Estimates, from a fitted model

ML-estimated fundamental band gap [electron volts]
CsH$_{0.03}$F$_{0.97}$ | 9.61
Hg7.5As3.96Tl0.04Cl6 | 1.79
BaCaAl$_4$O$_{7.75}$Se$_{0.25}$ (Imm2, #44) | 5.54
Bi$_2$Te$_{1.6913}$O$_{0.1471}$S$_{1.1306}$I$_{0.01}$ (R$\bar{3}$m, #166) | 0.33
AgBiMnSe3 | 0.65
AgCuGeS3 (Cc) | 1.64
Al$_{0.75}$Ga$_{1.25}$Se$_2$O$_7$ | 4.95
Si$_{0.95}$Sn$_{0.05}$P$_2$ | 1.65